The following values are all machine-learning estimates of the named functional's results, rather than calculations or measurements. Some random noise has been added.

The table lists the ML-DFT-r2SCAN relaxed work of separation for the Co(0001)/ZrSiO4(100) (zircon structure) stack with 12.6 O atoms per square nanometre between the layers (remark: not checked against measurements) as about 0.1 J m⁻².
The ML-r²SCAN+rVV10 prediction for the impurity-modified work of separation of Nb(110) on TiO2-terminated BaTiO3(001) (cubic perovskite structure) with 3.2 C atoms per square nanometre trapped beneath the film (remark: this method failed a lab check: a work of adhesion's change between two substrates) is about 2.92 J m⁻².
Result for the Co(0001)/TiO2(101) (rutile structure) junction incorporating Zr at a coverage of 1/2 ML (remark: this method failed a lab check: a work of adhesion's change between two substrates), ML-r²SCAN+rVV10 level, relaxed film-substrate work of separation: 2.4 J m⁻².
For an overlayer of Cu(001) on TiC(110) (rock salt structure) with a sheet density of 6.3e14 C atoms per cm² at the buried interface (remark: not checked against measurements), ML-DFT-r2SCAN gives the relaxed work of separation (cost per unit area of detaching the film, with the impurity on the more favourable face) as 1.70 J m⁻².
The relaxed work of separation for Mo(110) deposited over 3/4 ML of F on NbC(001) (rock salt structure) (remark: this method has passed no lab check, and failed one on pairs that react), according to ML-r²SCAN+rVV10, is 1.1 J m⁻².
With ML-r²SCAN+rVV10, the relaxed work of separation (impurity left on the energetically preferred surface) for Pt(111) bonded to PbF2(111) (fluorite structure) with 0.22 ML of O in between (remark: this method failed a lab check: a work of adhesion's change between two substrates) is 0.7 J m⁻².
